# Learned estimates of DFT results for real and hypothetical materials (not simulated directly)

formula, symmetry, system, method, lattice thermal conductivity in 100 nm grains [W/(m K)]
Cs2MoO2S2, C2/c, at 300 K, ML-r²SCAN+rVV10, 0.59
Mg2Sn2AsP3, C2, at 300 K, ML-r²SCAN, 5.5
RbLa3GeS7, P63, at 300 K, ML-r²SCAN, 1.27
Mn3InBi2O9, P-1, at 300 K, ML-r²SCAN+U, 1.77
CuTeGaSe3, Cm, at 300 K, ML-r²SCAN, 1.78
Ca3Ni3PtO8, R-3m, at 300 K, ML-r²SCAN+U, 5.6
Cu16Ga15MoSe24S8, P1, at 300 K, ML-r²SCAN, 2.26
AgInTiS4, I212121, at 300 K, ML-r²SCAN, 0.84
PdLuF6, P-1, at 300 K, ML-r²SCAN, 2.49
In2AlSb3, I-4m2, at 300 K, ML-r²SCAN+rVV10, 4.4
BaSrY6In2Te7Se7, P-1, at 300 K, ML-r²SCAN, 0.71
Cs2SrPaSe4, P2/m, at 300 K, ML-r²SCAN+rVV10, 1.54
InAl7N8, F-43m, at 300 K, ML-r²SCAN+rVV10, 36.7
Pb5Sc3O12Cl, P63, at 300 K, ML-r²SCAN+U, 0.99
Ba2NaSr2B3P6, Im-3m, at 300 K, ML-r²SCAN, 1.06
ErBS3, C2/c, at 300 K, ML-r²SCAN, 1.65
Mg2Pd3O8, C2/m, at 300 K, ML-r²SCAN, 13.0
PdAuPuO6, C2/c, at 300 K, ML-r²SCAN, 5.2
Ca2YW2O8(AsO4), I41/a, at 300 K, ML-r²SCAN, 1.89
Ca3Y3AgS8, R-3m, at 300 K, ML-r²SCAN, 1.59
ZnB2Se4, Fd-3m, at 300 K, ML-r²SCAN, 4.7
LiNbO3, Pnna, at 300 K, ML-r²SCAN, 3.10
AgGa5Te4S4, P-42m, at 300 K, ML-r²SCAN, 1.67
Ca2Rb3TaO6, C2/m, at 300 K, ML-r²SCAN, 2.66
SrMn2SnO6, R3, at 300 K, ML-r²SCAN+U, 3.51
LiCuGaF6, P21/c, at 300 K, ML-r²SCAN, 2.13
SrCaHf3Se8, C2/m, at 300 K, ML-r²SCAN+rVV10, 1.62
SrPb2MnO5, Pnma, at 300 K, ML-r²SCAN+U, 1.47
AgMgInTe3, P21/c, at 300 K, ML-r²SCAN+rVV10, 0.63
Pt6MnO8, Fm-3m, at 300 K, ML-r²SCAN+U, 10.1
Sr3SnS4, Pm-3m, at 300 K, ML-r²SCAN, 2.50
SrCl2, Pbca, at 300 K, ML-r²SCAN, 1.09